Estimates, from a fitted model

Each compound, then its ML-estimated enthalpy of formation [eV/at.]
Cd3La | -0.34
DyK3Cl6 | -2.42
Hf0.8Zr0.2C0.94 | -1.10
cesium ozonide | -0.68
GdNa | 0.07
Zn3Li8 | -0.10
Sn4Rb4K6O11 | -1.76
iridium monoboride | -0.23
Si3Sb4 (P63/m) | 0.08
AgRu(TeO4)2 (C2/m) | -1.00
Ni3P2 | -0.53
CuS6 | -0.06
Nb2Sr4O9 | -3.19
V3Nb | -0.07
Zn3Ce2P4 | -0.96
La2Au | -0.56
YV | 0.06
Ta5C3 | -0.71
KGeBCl8 | -1.30
FeEu3Ge7 | -0.56
tetragonal Co2K6S5 (P4_2/mnm, tetragonal) | -1.16
Mn4Ca4O11 | -2.59
Yb5La3O12 | -3.78
Ag2Ti6O13 | -2.81
cubic Mo0.96W0.04 (Im-3m, cubic) | -0.02
BaSr2S3 | -2.43
KZrSN | -1.64
Co2InGa | -0.15
LiBr0.63I0.37 | -1.65
BBrO | -1.68
Nb7Ni | -0.06
HoAgF4 | -3.27